Be4 O3 Se1 (space group Pmn2_1)
functional: ML-HSE06
predicted band gap: 6.21 eV

Ir2 Mg1 Y1 (space group Amm2), iridium interstitial migration, path: the easiest
functional: ML-r²SCAN on a learned potential's paths
migration barrier: 0.73 eV

amorphous Ge22Te60Se18
functional: ML-r2SCAN
remark: a learned potential made the glass
static dielectric constant: 21.4

Ac1 Ag1 Se2 (space group P2_1/c)
functional: ML-r2SCAN
predicted band gap: 1.49 eV

Cr1 Mo1 O6 Ta1 (space group C2/c)
functional: ML-r²SCAN+U
bulk modulus: 219 GPa

triiron phosphide(201) slab (space group Pnma)
functional: ML-r2SCAN
work function: 4.37 eV

LaPd3(100)/MgO2H2(0001)
functional: ML-r²SCAN+rVV10 with HSE06 band edges
remark: this method failed a lab check
electron barrier: 2.27 eV

I4/mcm TiSb2(101) on Cmc21 ZrGeTe4(010)
functional: ML-r²SCAN+rVV10 with HSE06 band edges
remark: this method failed a lab check
electron barrier: 0.41 eV